Rough figures, taken from calculations and perturbed at random

monoclinic HfO2 (P21/c), nearest-neighbor pair of Ti substituting for Hf and a N atom occupying an O site by approximate HSE06 → E(-2/-3) − E_VBM 5.79 eV